Surrogate-model predictions

P63/mmc LiO(10-10) on R-3m LaCuO2(01-12) by surrogate r2SCAN+rVV10 → interfacial work of separation 0.9 J m⁻²
hexagonal ruthenium(10$\bar{1}$0) with an orthorhombic Ir$_{3}$Si$_{4}$(100) overlayer by surrogate r2SCAN+rVV10 → interfacial work of separation 4.6 J m⁻²
orthorhombic zirconium monosilicide (111) with a MoSi2-type TaNi$_{2}$(001) overlayer by surrogate r2SCAN+rVV10 → interfacial work of separation 4 J m⁻²
strontium(001)/molybdenum mononitride (10$\bar{1}$1) (δ-MoN type) by surrogate r2SCAN+rVV10 (remark: this method has passed no lab check, and failed one on pairs that react) → interfacial work of separation 1.9 J m⁻²